Properties predicted by machine learning for materials that may not exist (not first-principles results).

ML-r2SCAN with HSE06 band edges predicts that ZrIr3 on top of Cd2SeTe (110) (remark: this method failed a lab check) has a Schottky barrier to the valence band of 1.28 eV.

ML-r2SCAN with HSE06 band edges gives WIr on top of AlN (0001) (remark: this method failed a lab check) a Schottky barrier to the valence band of 2.50 eV.